Estimates from a network trained on simulations (not simulated directly)

LaV2Sc20 (Fd-3m); ML-DFT (r2SCAN) (remark: without LO-TO splitting); top zone-centre optical mode 248 cm^-1
O-terminated diamond(100) with a MgRh overlayer; ML-r²SCAN with HSE06 band edges (remark: this method failed a lab check); Schottky barrier height for electrons 4.01 eV
rhombohedral S₁₃C₂ (R3̄m, #166); ML-DFT (r2SCAN) (remark: without LO-TO splitting); top zone-centre optical mode 1000 cm^-1
monoclinic LaTl₃Cl₆ (P2₁/c, #14); ML-r²SCAN+rVV10; K0 22.1 GPa
a-Si–Al–Mg–O (23.2 at.% Si, 11.1 at.% Al, 1.4 at.% Mg and 64.3 at.% O); ML-DFT (r2SCAN) (remark: a learned potential made the glass); estimated Eg including tail states 4.71 eV
TaCu on an a-HfO₂ substrate; ML-DFT (r2SCAN) (remark: a learned potential made the glass; this method failed a lab check); Φm,eff 3.87 eV
monoclinic WZn₈Te₇O₃₂ (C2, #5), (101̄) facet; ML-DFT (r2SCAN); VBM depth below vacuum 7.42 eV
PtO₂(100)/SrZnO₂(101); ML-r²SCAN+rVV10 (remark: this method failed a lab check); ideal work of separation 1.40 J m⁻²